At the ML-r²SCAN, quasi-harmonic to first order level, Hf3Fe2Cu (P4/mmm) shows a r²SCAN orientation-averaged coefficient of linear thermal expansion at 300 K of 8.6 10⁻⁶/K.

At the ML-r2SCAN level, Ag2Al2Se3Fe (C2) shows a high-frequency dielectric constant ε∞ (r2SCAN) of 7.71.

According to ML-r2SCAN, Sr2Ir4AuGa3 (Fmmm) has a B0 of 124 GPa.

At the ML-r2SCAN level, an YNi2Al2(114) slab (I4/mmm) shows a work function of 3.90 eV.

According to ML-RPBE, a Sc3HfCo8(0001) slab (R3m) has a RPBE adsorption energy of Cl of -2.22 eV.

At the ML-r²SCAN+rVV10 level, Cr2AlC(0001) on a rhombohedral Al2O3(0001) substrate, fit 2 (remark: this method failed a lab check) shows an interface separation energy of 1.86 J m-2.

At the ML-r2SCAN level, Eu2Sc3Te6 (C2/m) shows a ρ(300 K) of 62 μΩ·cm.

At the ML-r2SCAN level, a TiFe7Ge(100) slab (I4/mmm) shows a work function of 4.60 eV.

At the ML-r2SCAN level, SiO2–TiO2–MgO glass (53 mol% SiO2, 33 mol% TiO2, 14 mol% MgO) (remark: a learned potential made the glass) shows a predicted Eg including tail states of 3.10 eV.

According to ML-r²SCAN+rVV10, AgBiGa2Te2Se2 (C2) has an isotopically pure average lattice thermal conductivity at 300 K (r2SCAN, BTE) of 0.90 W/m-K.

According to ML-r2SCAN, BeSc2S4 (Fd-3m) has a G-modulus of 46.3 GPa.

At the ML-r²SCAN with HSE06 band edges level, interstitial H in GaPO4 (P3121) (remark: further charges may be stable) shows an E(0/+1) - E_VBM of 4.75 eV.